Rough figures, taken from calculations and perturbed at random

crystal; space group; case; method; remark; result
α-quartz silica; P3221, #154; C-for-O substitution complexed with a C-for-Si substitution; approximate HSE; -; Eb (isolated defects minus complex) for C_O[1+] + C_Si[0] -> (C_O-C_Si)[1+] 4.48 eV
β-silicon nitride; -; Al-for-Si substitution complexed with a N monovacancy; approximate HSE; -; Eb (isolated defects minus complex) for Fermi level at the conduction band minimum -1.29 eV
wurtzite AlN; P63mc; Y on Al's site next to a vacancy of Al; approximate HSE; Y_Al–v_Al can rearrange into a lower defect; E(3−/2−) - E_VBM 2.58 eV
germanium; -; S-vacancy complex; approximate HSE; -; Eb (isolated defects minus complex) for S_Ge[0] + V_Ge[2−] -> (S_Ge-V_Ge)[2−] 2.18 eV
ZnSe; F-43m; In migration by the vacancy mechanism, zinc-blende, on Zn's site, paired with a vacancy of Zn, charge -1; approximate r²SCAN; -; migration barrier in all three dimensions 1.73 eV
monoclinic ordered Hf0.5Zr0.5O2; Pc, #7; La-for-Zr substitution complexed with a N-for-O substitution, long-range-ordered alloy; approximate HSE; -; Eb (isolated defects minus complex) for neutral pair from neutral constituents 1.91 eV
gallium phosphide; -; Mg-for-Ga substitution complexed with a P monovacancy; approximate HSE; v_P can rearrange into a lower defect; Eb (isolated defects minus complex) for Mg_Ga[1−] + V_P[3+] -> (Mg_Ga-V_P)[2+] 1.9 eV
zircon (ZrSiO4); -; N-for-O substitution complexed with an Y-for-Zr substitution; approximate HSE; -; Eb (isolated defects minus complex) for N_O[1−] + Y_Zr[1−] -> (N_O-Y_Zr)[2−] -0.69 eV